Surrogate-model predictions

| crystal | method | remark | work of separation [J/m^2] |
|---|---|---|---|
| CaPdF₆(112̄0) covered by Bi(011̄2) | estimated r2SCAN+rVV10 | this method failed a lab check: work of separation | 1.39 |
| hexagonal CdSe(0001)A covered by VTc(111) | estimated r2SCAN+rVV10 | this method failed a lab check: work of separation | 2.37 |
| Pd₃Te₂(010) covered by LaCd(110) | estimated r2SCAN+rVV10 | - | 2.4 |
| Pm-3m MgAu(111) on P63/mmc Re(0001) | estimated r2SCAN+rVV10 | - | 2.76 |